Calculated results with some random noise added

Crystal; System; Method; E_m (3D) [eV]
iridium (Ir); He_i migration; approximate DFT-r2SCAN; 0.12
cadmium telluride (CdTe); Be_i migration, doubly positive; approximate DFT-r2SCAN; 1.28